Surrogate-model predictions

Task: estimate the ML-r2SCAN+rVV10 result for a tetragonal ThOTe(001)/rhombohedral Ba2NF(10-14) junction.
Answer: work per unit area to separate the interface into two free surfaces 0.6 J/m^2

Q: What does ML-r2SCAN+rVV10 give for a trigonal Ni2In3(10-10)/trigonal V6C5(0001) junction?
A: The work per unit area to separate the interface into two free surfaces is 3.4 J/m^2.

Q: What does ML-r2SCAN+rVV10 give for a cubic ZrRu(110)/hexagonal NbAu2(10-10) junction?
A: The work per unit area to separate the interface into two free surfaces is 5 J/m^2.

Q: What does ML-r2SCAN+rVV10 give for a rhombohedral PtCoO2(0001)/cubic MgCu2(110) junction?
A: The work per unit area to separate the interface into two free surfaces is 4.8 J/m^2.

Q: What does ML-r2SCAN+rVV10 give for Pm-3m HoRh(110) on Pm-3m ScRh3(111)?
A: The work per unit area to separate the interface into two free surfaces is 3.5 J/m^2.

Q: What does ML-r2SCAN+rVV10 give for a cubic LaCd(100)/tetragonal PrOCl(001) junction (remark: this method failed a lab check: work of separation)?
A: The work per unit area to separate the interface into two free surfaces is 0.9 J/m^2.

Task: estimate the ML-r2SCAN+rVV10 result for P4/mmm MnGa(001) on Fm-3m HfC(100).
Answer: work per unit area to separate the interface into two free surfaces 2.8 J/m^2

Q: What does ML-r2SCAN+rVV10 give for an orthorhombic NdBO3(101)/tetragonal K2PdCl4(001) junction?
A: The work per unit area to separate the interface into two free surfaces is 0.5 J/m^2.

Q: What does ML-r2SCAN+rVV10 give for Pm-3n V3Ge(111) on P63/mmc InSe(0001) (remark: this method failed a lab check: work of separation)?
A: The work per unit area to separate the interface into two free surfaces is 2.1 J/m^2.

Q: What does ML-r2SCAN+rVV10 give for a tetragonal CdZnTe2(100) [zincblende (110)]/rhombohedral B6As(0001) junction?
A: The work per unit area to separate the interface into two free surfaces is 1.3 J/m^2.

Q: What does ML-r2SCAN+rVV10 give for a monoclinic MoO2(100)/hexagonal NbSi2(0001) junction?
A: The work per unit area to separate the interface into two free surfaces is 2.2 J/m^2.

Task: estimate the ML-r2SCAN+rVV10 result for a cubic Co(100)/cubic TaIr3(111) junction.
Answer: work per unit area to separate the interface into two free surfaces 4.6 J/m^2

Q: What does ML-r2SCAN+rVV10 give for a monoclinic NdB3O6(10-1)/tetragonal PbTiO3(100) junction?
A: The work per unit area to separate the interface into two free surfaces is 1.2 J/m^2.

Q: What does ML-r2SCAN+rVV10 give for a rhombohedral RbLuS2(10-14)/orthorhombic Ag2SO4(011) junction?
A: The work per unit area to separate the interface into two free surfaces is 0.9 J/m^2.

Q: What does ML-r2SCAN+rVV10 give for a hexagonal Y5Si3(0001)/cubic Mg2Sn(111) junction (remark: this method failed a lab check: work of separation)?
A: The work per unit area to separate the interface into two free surfaces is 2.1 J/m^2.

Task: estimate the ML-r2SCAN+rVV10 result for an orthorhombic Cs2S3(110)/monoclinic PrNbO4(22-1) junction.
Answer: work per unit area to separate the interface into two free surfaces 0.6 J/m^2

Q: What does ML-r2SCAN+rVV10 give for a cubic Pd(111)/cubic Ir(110) junction?
A: The work per unit area to separate the interface into two free surfaces is 4.4 J/m^2.

Task: estimate the ML-r2SCAN+rVV10 result for a cubic DyH2(111)/trigonal PtSe2(0001) junction.
Answer: work per unit area to separate the interface into two free surfaces 1.6 J/m^2

Q: What does ML-r2SCAN+rVV10 give for a trigonal Ti2O(10-10)/orthorhombic SrSi6N8(100) junction (remark: this method failed a lab check: work of separation)?
A: The work per unit area to separate the interface into two free surfaces is 4.5 J/m^2.

Task: estimate the ML-r2SCAN+rVV10 result for an orthorhombic RuAs2(010)/cubic BaSnO3(100) junction.
Answer: work per unit area to separate the interface into two free surfaces 1.1 J/m^2

Task: estimate the ML-r2SCAN+rVV10 result for a trigonal Ta2N(10-10)/hexagonal NiAs(10-10) junction.
Answer: work per unit area to separate the interface into two free surfaces 2.9 J/m^2

Task: estimate the ML-r2SCAN+rVV10 result for P63/mmc Hf(0001) on F-43m BP(111)A (remark: this method failed a lab check: work of separation).
Answer: work per unit area to separate the interface into two free surfaces 5.1 J/m^2

Task: estimate the ML-r2SCAN+rVV10 result for Fm-3m PbS(110) on Pbam Ca2SnO4(010).
Answer: work per unit area to separate the interface into two free surfaces 1.3 J/m^2

Q: What does ML-r2SCAN+rVV10 give for a cubic LaSb(100)/cubic Li2O(111) junction (remark: this method failed a lab check: work of separation)?
A: The work per unit area to separate the interface into two free surfaces is 0.4 J/m^2.